| formula | space group | system | method | remark | result |
|---|---|---|---|---|---|
| cubic lanthanum(100) deposited on Ca$_{4}$P$_{2}$O(001) | - | - | ML-r2SCAN+rVV10 with HSE06 band edges | this method failed a lab check | n-type Schottky barrier height 0.03 eV |
| amorphous Ge38Sb20S42 | - | - | ML-r2SCAN+D3 | a learned potential made the glass | formation energy per atom (ΔE$_{f}$) -0.10 eV atom⁻¹ |
| monolayer PdSe2 on Ir(111) | - | - | ML-r2SCAN+rVV10 with HSE06 band edges | this method failed a lab check | n-type Schottky barrier height 1.06 eV |
| AgTa$_{0.25}$Nb$_{0.75}$O$_{3}$/bismuth scandate heterostructure, strained to KTaO$_{3}$ (001) | - | - | an ML model of a dielectric-dependent hybrid + SOC | this method failed a lab check | conduction-band edge of BiScO$_{3}$ above that of AgTa$_{0.25}$Nb$_{0.75}$O$_{3}$ 1.21 eV |
| cubic Mg$_{3}$BeS$_{4}$ | #215 | sulfur antisite on the beryllium site | ML-r2SCAN+rVV10 with HSE06 band edges | further charges may be stable | ε(0/+) − E$_{v}$ 1.12 eV |
| amorphous Ni71Nb18Mo11 | - | - | ML-r2SCAN meta-GGA | a learned potential made the glass | gravimetric density 9.21 g cm⁻³ |
| monoclinic InAs$_{3}$O$_{9}$(101) slab | #15 | - | an ML model of the study of adsorption in HSE06+D4 (starting from r2SCAN's structures) | - | O adsorption energy (HSE06+D4) 3.60 eV |
| Ti2AlC | R3m | neutral C vacancy, C-rich | ML-r2SCAN meta-GGA | - | formation enthalpy 3.23 eV |